Rough figures, taken from calculations and perturbed at random.

The approximate HSE06 value of the E_b (isolated defects minus complex) for neutral pair from neutral constituents for a pair made of a F-for-O substitution and a Sr monovacancy (F_O–V_Sr) in tetragonal SrTiO3 (I4/mcm) (remark: sensitive to the host's soft mode; the perfect host can distort, which the reference lacks; the host may rearrange around v_Sr(0)) is about 2.2 eV.
We consider a pair made of a C-for-O substitution and a S-for-O substitution (C_O–S_O) in monoclinic HfO2 (P21/c) (remark: a level of C_O–S_O may be missing), for which the approximate HSE06 (+/0) donor level below the conduction band is about 2.46 eV.
The approximate HSE06 prediction for the (+/0) donor level above the valence band of a pair made of a F-for-O substitution and an Al monovacancy (F_O–V_Al) in corundum (Al2O3) (remark: the host may rearrange around F_O–v_Al(+1)) is 1.08 eV.
Our approximate r2SCAN+rVV10 with HSE06 band edges estimate of the ΔE_v (film relative to the substrate) for F-43m CdTe(110) on P213 RuGe(110) is about -0.54 eV.
At the approximate r²SCAN level, the ΔG_seg at grain boundaries for W solute in Cu at 400 K is about -0.64 eV.
Based on approximate r2SCAN with HSE06 band edges, the p-SBH for silicon(100) covered by yttrium monotelluride (remark: this method failed its lab check) is estimated at about 1.06 eV.
The ΔE_v (bottom layer relative to the top layer) that approximate r2SCAN+rVV10 with HSE06 band edges assigns to a bilayer with PtTeS on top of arsenene (remark: this method failed a lab check: barrier for holes) is about 0.85 eV.
Note on cubic lutetium oxide (110) covered by tetragonal zirconium dihydride (101) (remark: this method failed a lab check: a barrier's change between two metals on one substrate): n-SBH with approximate r2SCAN+rVV10 with HSE06 band edges is 1.6 eV.
When Cl solute in Pt at 450 K is treated with approximate r²SCAN, the ΔG_seg at grain boundaries is about -1.3 eV.
The segregation energy relative to bulk silicon obtained with approximate r²SCAN for a substitutional S impurity (Ge or Si site) at the Si0.75Ge0.25-on-Si(001) interface (1.69×10¹⁴ per cm²) (remark: the alloy is an ordered stand-in) is -0.04 eV.
In the approximate r2SCAN+rVV10 with HSE06 band edges description of a bilayer with antimony triiodide on top of PbFI, the ΔE_c (top layer relative to the bottom layer) is about 0.59 eV.
The predicted segregation energy relative to the bulk for B for Si in plane 2 (site 2, with 1 Ti and 3 Si as neighbours) at a contact of amorphous Ti0.50Si0.50 on Si, sample 16, using approximate r2SCAN (Ansatz, unrelaxed, k points: 2), is about -0.39 eV.
